- MgRh₄Ga₂Sn [R-3m]: ML-r2SCAN density of states at the Fermi energy 0.298 per eV per atom
- CoTaTe2 [P3m1]: ML-r2SCAN+rVV10 energy separation to the next conduction band 0.62 eV